Estimated by a model fitted to DFT

{"formula": "monoclinic HfO2", "sg": "P21/c", "case": "1NN complex of Lu substituting for Hf with the C_Hf substitutional defect", "xc": "surrogate HSE06", "remark": "shallow levels aren't counted", "transition level above valence band (+2/+1) [eV]": 0.54}